Provenance: each value below was estimated by a machine-learned model emulating the named method, and none was calculated or measured. Some random noise has been added.

Based on ML-predicted DFT-HSE06, the binding energy for neutral defects (energy released on pairing) for substitutional platinum adjacent to substitutional iron in α-germanium is estimated at 0.7 eV.
Going by ML-predicted DFT-HSE06, the complex binding energy (neutral pair from neutral constituents, positive if bound) for substitutional scandium next to substitutional scandium (Sc$_{Si}$–Sc$_{Si}$) in diamond cubic Si (Fd$\bar{3}$m) should be 2.57 eV.
With exchange and correlation described by ML-predicted DFT-HSE06, the association energy (neutral defects, > 0 is attractive) for Se on Ge's site next to interstitial vanadium in zinc-blende SiGe (F-43m, an ordered alloy) is 0.72 eV.
Modelling a pair made of a Zr substitutional and a Bi substitutional in diamond-cubic Ge (Fd-3m) with ML-predicted DFT-HSE06, one finds that the binding energy (positive if they attract) (between neutral defects) is 1.4 eV.
Modelling a vacancy decorated with one Sb and three Te on adjacent substitutional sites in silicon-I (remark: all defects neutral) with ML-predicted DFT-HSE06, one finds that the total binding energy is 10.14 eV.
What does ML-predicted DFT-HSE06 give for the overall binding energy of a vacant site bordered by one Sn and three In in substitutional positions in Si (silicon) (remark: all defects neutral)? 5.92 eV.
The binding energy (positive if they attract) (between neutral defects) for a complex of a substitutional Ag atom and an interstitial B atom in α-germanium, according to ML-predicted DFT-HSE06, is about 2.68 eV.
Within ML-predicted DFT-HSE06, the overall cluster binding energy (all species neutral, positive when more stable than the fully separated parts) for a vacancy whose nearest neighbours include one As and two B in germanium comes to 1.5 eV.
For the binding energy (positive if they attract) (between neutral defects) for the Ga_Si–F_i complex in zinc-blende Si0.5Ge0.5 (F-43m, No. 216, ordered arrangement of the alloy atoms), the ML-predicted DFT-HSE06 value is 0.7 eV.
If you need the interstitial trapping energy (energy before capture minus energy after, neutral charge states throughout) for an interstitial carbon atom added to the dopant-decorated vacancy S2V in diamond cubic Si (Fd-3m), ML-predicted DFT-HSE06 gives 2.1 eV.
Method: ML-predicted DFT-HSE06; property: complex binding energy for neutral defects (positive if bound); structure: Ni_{Si}–N_{Si} in diamond cubic Si (Fd-3m, no. 227); value: 1.92 eV.
The total binding energy (energy released on assembling the neutral cluster from isolated neutral defects) that ML-predicted DFT-HSE06 assigns to the dopant-decorated vacancy Se2C2V in diamond-cubic Ge (Fd-3m) is 4.7 eV.
What does ML-predicted DFT-HSE06 give for the total binding energy (fully separated minus clustered, neutral charge states throughout) of the Sb2Sn2V cluster in diamond cubic Si (Fd-3m)? 4.55 eV.
Using ML-predicted DFT-HSE06, we find that the binding energy Eb (positive = bound) for neutral pair from neutral constituents for Cl on Ge's site next to Mo on Ge's site in diamond-cubic Ge (Fd-3m) is about 1.7 eV.
The ML-predicted DFT-HSE06 functional places the binding energy (positive if they attract) (between neutral defects) for a nearest-neighbor Be_Ge–Se_Ge pair in diamond-cubic germanium at 2.09 eV.
For the arsenic–boron complex (As_Si–B_Ge) in zinc-blende Si0.5Ge0.5 (F-43m, No. 216, an ordered alloy), the ML-predicted DFT-HSE06 binding energy for neutral pair from neutral constituents (energy released on pairing) is 1.4 eV.
Question: For zinc replacing germanium paired with fluorine replacing germanium (Zn_Ge–F_Ge) in zinc-blende SiGe (long-range-ordered alloy), what is the Eb (isolated defects minus complex) for neutral defects in ML-predicted DFT-HSE06? Answer: 1.39 eV.
